compound; symmetry; functional; result
Br48 La1 Li24 Lu7; C2, no. 5; ML-r2SCAN+rVV10 shifted to the HSE06 gap; direct absorption coefficient at 589 nm 0.0 per μm
TiWAs2; P-6m2; ML-r2SCAN; mean sound velocity v_m 3.63 km/s
Co3 Fe9 Pt4; Pm, no. 6; ML-r2SCAN; interband imaginary permittivity ε″ at 1.25 eV 28.0
Ag3 Mg6 Pt6 Sc1; P4mm, no. 99; ML-r2SCAN; interband imaginary permittivity ε″ at 2 eV 13.3
Ca1 Ir1 Pd1 Sb2; P4/nmm, no. 129; ML-r2SCAN; interband imaginary permittivity ε″ at 1.25 eV 21.0
Ca3 N1 Nb1; Pm-3m, no. 221; ML-r2SCAN; net spin moment 0.001 Bohr magnetons per atom
O1 Sn2; C2/m, no. 12; ML-r2SCAN; ħω_p (intraband, unscreened) 3.68 eV
interface of AlSb with AlP, pseudomorphic on GaAs(001); -; ML-HSE06 + SOC; estimated band gap E_g of AlSb 0.65 eV
Mg4 N2 O5 Se1 Si1; I4mm, no. 107; ML-r2SCAN+rVV10; 11 component of the elastic stiffness tensor in Voigt notation 267 GPa
CaNi2Ir2Au3; Pm; ML-r2SCAN; reflectivity at 650 nm 62.9 %
YCuGa5; P4/mmm; ML-r2SCAN; Fermi velocity v_F (rms) 8.9 ×10⁵ m/s
Nb1 S4 Tl3; Pnma, no. 62; ML-r2SCAN and r2SCAN+rVV10; birefringence 0.058